According to ML-r2SCAN, Zn$_{15}$PbSi$_{16}$As$_{16}$P$_{16}$ [P2$_1$] (remark: without LO-TO splitting) has a highest phonon wavenumber at q = 0 (without LO–TO splitting) of 475 cm-1. According to ML-r2SCAN+rVV10, Li$_2$CaMgBeSe$_4$ [C2] (remark: without LO-TO splitting) has a highest phonon wavenumber at q = 0 (without LO–TO splitting) of 492 cm-1. According to ML-r2SCAN, Ba$_4$Mn$_8$Mo$_2$N$_7$ [Pmm2] (remark: without LO-TO splitting) has a highest phonon wavenumber at q = 0 (without LO–TO splitting) of 732 cm-1. According to ML-r2SCAN, G-phase Hf$_6$Co$_{16}$Si$_7$ (remark: without LO-TO splitting) has a highest phonon wavenumber at q = 0 (without LO–TO splitting) of 454 cm-1.